Pt3Sn(111)/LiTaO3(11−20) stack by ML-r²SCAN+rVV10 with HSE06 band edges => barrier height Φ_Bn 1.82 eV
Pt3Sn(111)/Li2SiO3(100) stack by ML-r²SCAN+rVV10 with HSE06 band edges => barrier height Φ_Bn 3.95 eV
Cr(110)/Ti-terminated PbTiO3(100) stack by ML-r²SCAN+rVV10 with HSE06 band edges => barrier height Φ_Bn 0.23 eV
Co(0001)/CaTiO3(001) stack by ML-r²SCAN+rVV10 with HSE06 band edges => barrier height Φ_Bn 0.19 eV